Estimates, from a fitted model

# ML-estimated enthalpy of formation from the elements [eV/atom]; ML-estimated bulk modulus [GPa]; ML-estimated average volume per atom [Å³]; ML-estimated Young's modulus [gigapascals]
NaCeAl3H13: -0.24, 30, 10.9, 53
Cr3As: -0.25, 130, 12.9, 196
Nb9Mo2: -0.05, 180, 17.5, 118
cadmium selenate (CdSeO4): -1.09, 63, 13.4, 71
Sn2Te3: -0.25, 32, 31, 27.5
Ba2Zr5Se3O18: -2.83, 68, 15.5, 92
K3CoF6 (P21/c): -2.75, 38, 15.8, 42.0
CaTa2F12: -3.54, 27, 14.4, 42.2